Estimates for ideal, clean interfaces

Calculations on hexagonal Tc (10$\bar{1}$0) with a cubic ErMg (100) overlayer with surrogate r2SCAN+rVV10 yield a work of separation per unit area of 3.43 J/m^2. Calculations on I4/m Ta4N5(001) on Fm-3m BaS(100) with surrogate r2SCAN+rVV10 (remark: this method failed a lab check: work of separation) yield a work of separation per unit area of 1.02 J/m^2. With surrogate r2SCAN+rVV10, we obtain for cubic Al (100) with an orthorhombic TaIrTe$_4$ (001) overlayer a work of separation per unit area of 0.47 J/m^2. With surrogate r2SCAN+rVV10, we obtain for Pnma CoB(110) on Fm-3m NbN(100) a work of separation per unit area of 3.13 J/m^2.